| crystal | space group | system | method | remark | result |
|---|---|---|---|---|---|
| barium hexatitanate | P-1 | Nb replacing Ti (NbTi) | an ML model of the study of a defect (r2SCAN, against HSE06's band edges) | further charges may be stable | mid-gap defect formation energy in the most favourable chemical-potential limit -0.78 eV |
| cadmium diphosphide | P4<sub>3</sub>2<sub>1</sub>2 | C replacing P (CP), under the most favorable growth conditions for the defect | ML-r2SCAN with HSE06 band edges | further charges may be stable | ΔH<sub>f</sub> (E<sub>F</sub> = E<sub>VBM</sub> + E<sub>g</sub>/2) 2.15 eV |
| TaZnO<sub>3</sub>F | P-1 | Fe replacing Zn (FeZn), under the most favorable growth conditions for the defect | ML-r2SCAN with HSE06 band edges | further charges may be stable | ΔH<sub>f</sub> (E<sub>F</sub> = E<sub>VBM</sub> + E<sub>g</sub>/2) 0.09 eV |
| Bi<sub>2</sub>Ba<sub>2</sub>O<sub>5</sub> | P2<sub>1</sub>/c | Sr replacing Bi (SrBi), under the most favorable growth conditions for the defect | ML-r2SCAN with HSE06 band edges | further charges may be stable | ΔH<sub>f</sub> (E<sub>F</sub> = E<sub>VBM</sub> + E<sub>g</sub>/2) 0.64 eV |